Li3AcN2 (0 1 1) surface in Pmc21 by ML-r2SCAN => surface energy 0.73 J m-2
In16Al16As31N in Fmm2, (110) surface by ML-r2SCAN => surface energy 0.69 J m-2
HoRhGe (11-21) surface in P-62m by ML-r2SCAN => surface energy 1.42 J m-2
ScFe5Te2 (0 0 1) surface in Immm by ML-r2SCAN => surface energy 0.34 J m-2